Properties predicted by machine learning for materials that may not exist (not simulated directly)

ML-r2SCAN predicts that a neutral V_O center in Cs3BSe3O12 (P21/c, no. 14) has a change of the net moment by a vacancy of 0.00 μB.
ML-r2SCAN gives NMn4Ga (C2/m, no. 12) an elastic constant (C66) of 79 GPa.